Calculated results with some random noise added

Compound & Space group & System & Theory & Remark & Result \\
\hline
zinc-blende aluminum arsenide & - & silicon at the aluminum position paired with hydrogen in an interstitial position & approximate HSE06 & - & binding energy (isolated defects minus complex) for EF at midgap 0.86 eV \\
cuprite dicopper oxide & - & chlorine at the oxygen position paired with nitrogen at the oxygen position & approximate HSE06 & Cl_O–N_O can rearrange into a lower defect & binding energy (isolated defects minus complex) for neutral defects 1.85 eV \\
monoclinic hafnium dioxide & P21/c & carbon at the oxygen position paired with indium at the hafnium position & approximate HSE06 & the host may rearrange around C_O–In_Hf(+2) & transition level ε(3+/2+) measured from the VBM 3 eV \\
4H-SiC & P63mc & F on C's site next to Sc on Si's site & approximate HSE06 & - & transition level ε(2+/+) measured from the VBM 1.31 eV \\
α-aluminium oxide & - & calcium at the aluminum position paired with gallium at the aluminum position & approximate HSE06 & - & binding energy (isolated defects minus complex) for (Ca_{Al}–Ga_{Al}) (q = +1) from Ca_{Al} (q = +1) + Ga_{Al} (q = 0) -0.16 eV \\
ZnTe & F-43m & Br migration by the interstitial mechanism, zinc-blende, charge +1 & approximate HSE06 & The final single points moved r2SCAN's barrier by -0.15 eV, so it depends on the k-points, or on which electronic state a run finds & migration barrier in all three dimensions 0.36 eV \\
SiO2 & P3221 & Au migration by the interstitial mechanism, α-quartz, charge +1 & approximate r²SCAN & - & migration energy barrier along the [0 0 1] direction 0.75 eV \\
monoclinic gallia & - & nitrogen at the oxygen position paired with nitrogen at the oxygen position & approximate HSE06 & - & binding energy (isolated defects minus complex) for (N_{O}–N_{O}) (q = 0) from N_{O} (q = 0) + N_{O} (q = 0) 2.19 eV \\
HfZrO4 & Pc & Si on Hf's site next to Si on Hf's site, an ordered alloy & approximate HSE06 & some electrons of Si_Hf–Si_Hf(-2) may be the host's own & binding energy (isolated defects minus complex) for (Si_{Hf}–Si_{Hf}) (q = -2) from Si_{Hf} (q = -1) + Si_{Hf} (q = -1) 1.25 eV \\
ZB gallium(III) arsenide & - & boron at the gallium position paired with nitrogen at the arsenic position & approximate HSE06 & B_Ga–N_As(-2) has rearranged away from the named sites & transition level ε(0/2-) measured from the VBM 0.43 eV \\
β-silicon nitride & P63/m & silicon monovacancy paired with hydrogen in an interstitial position & approximate HSE06 & the host may rearrange around v_Si–H_i(-1) & transition level ε(-/3-) measured from the VBM 2.41 eV \\
IGZO & P2/m & gallium antisite on the zinc site paired with an indium monovacancy, alloy with ordered site occupancy & approximate HSE06 & Ga_Zn–v_In(0) can rearrange into a lower defect; Ga_Zn–v_In can rearrange into a lower defect; the host may rearrange around v_In(0) & binding energy (isolated defects minus complex) for neutral defects 1.81 eV \\
InP & F-43m & Hf migration by the vacancy mechanism, zinc-blende, on In's site, paired with a vacancy of In, charge -2 & approximate HSE06 & - & migration barrier in all three dimensions 1.59 eV \\
wurtzite aluminum nitride & P63mc & boron at the aluminum position paired with scandium at the aluminum position & approximate HSE06 & - & transition level ε(+/0) measured from the VBM 1.23 eV \\
wurtzite gallium(III) nitride & P63mc & calcium at the gallium position paired with iron at the gallium position & approximate HSE06 & - & transition level ε(+/0) measured from the VBM 0.23 eV \\
silicon-I & - & tellurium at a substitutional site paired with zinc at a substitutional site & approximate HSE06 & - & transition level ε(+/0) measured from the VBM 0.27 eV \\